Surrogate-model predictions

According to surrogate r²SCAN+rVV10, Ni(001) on Li2CO3(001) (zabuyelite structure) (remark: this method failed a lab check: a work of adhesion's change between two substrates) has an interface separation energy of 0.6 J m-2. At the surrogate r²SCAN+rVV10 level, Bi2MgO6(101) grown on CrSBr(001) shows a work of separation per unit area of 0.3 J m-2. At the surrogate r²SCAN+rVV10 level, MnAl(001) grown on TiSi2(010) [Cmcm] shows a work of separation per unit area of 3.8 J m-2. At the surrogate r²SCAN+rVV10 level, InTe(110) grown on PdHg(110) shows a work of separation per unit area of 1.4 J m-2. According to surrogate r²SCAN+rVV10, BaAgSb(10-10) grown on Cs2PtCl6(110) has a work of separation per unit area of 1 J m-2. According to surrogate r²SCAN+rVV10, LaMg3(100) grown on BeSe(100) (remark: this method failed a lab check: work of separation) has a work of separation per unit area of 1.4 J m-2. At the surrogate r²SCAN+rVV10 level, Ni3Ge(100) grown on LaNi2(100) shows a work of separation per unit area of 4.2 J m-2. At the surrogate r²SCAN+rVV10 level, Ta2B(101) grown on SrRuO3(100) shows a work of separation per unit area of 4.1 J m-2. At the surrogate r²SCAN+rVV10 level, LaOF(100) grown on As2S3(010) shows a work of separation per unit area of 0.7 J m-2. At the surrogate r²SCAN+rVV10 level, HfMo2(110) grown on HfB12(110) shows a work of separation per unit area of 6.7 J m-2. At the surrogate r²SCAN+rVV10 level, Cs(111) grown on WN(0001) shows a work of separation per unit area of 1.9 J m-2. According to surrogate r²SCAN+rVV10, the interface between Pd(111) and Mg-terminated cubic perovskite-structured KMgF3(001) (remark: this method failed a lab check: a work of adhesion's change between two substrates) has an interface separation energy of 0.6 J m-2. At the surrogate r²SCAN+rVV10 level, TaN(11-20) [P-62m] grown on Pt3Si(110) shows a work of separation per unit area of 2.4 J m-2. According to surrogate r²SCAN+rVV10, Os(10-11) grown on YPt2(111) has a work of separation per unit area of 4.4 J m-2. According to surrogate r²SCAN+rVV10, the interface between Y(0001) and Pb-terminated tetragonal perovskite-structured PbTiO3(100) (remark: this method failed a lab check: a work of adhesion's change between two substrates) has an interface separation energy of 1.9 J m-2. At the surrogate r²SCAN+rVV10 level, IrGe(011) grown on Ti2O(01-11) shows a work of separation per unit area of 3.3 J m-2. According to surrogate r²SCAN+rVV10, BaAg2(011) grown on Ba2ZnAs2(010) (remark: this method failed a lab check: work of separation) has a work of separation per unit area of 0.7 J m-2. According to surrogate r²SCAN+rVV10, BaSnF6(10-10) grown on Rh2O3(100) has a work of separation per unit area of 1.1 J m-2. According to surrogate r²SCAN+rVV10, Fd-3m LiZn(100) on R32 Ni3S2(10-11) has a work of separation per unit area of 1.6 J m-2. At the surrogate r²SCAN+rVV10 level, MgF2(100) grown on PbCl2(101) shows a work of separation per unit area of 0.4 J m-2. At the surrogate r²SCAN+rVV10 level, KAlF4(102) grown on MgMoN2(0001) shows a work of separation per unit area of 1 J m-2. At the surrogate r²SCAN+rVV10 level, Im-3m Ir3Ge7(110) on Pm-3m Sr3SnO(100) shows a work of separation per unit area of 1.7 J m-2. According to surrogate r²SCAN+rVV10, Fm-3m AcH2(110) on I4/mmm VNi3(001) has a work of separation per unit area of 1.9 J m-2. According to surrogate r²SCAN+rVV10, YCu5(0001) grown on V(100) has a work of separation per unit area of 3.5 J m-2.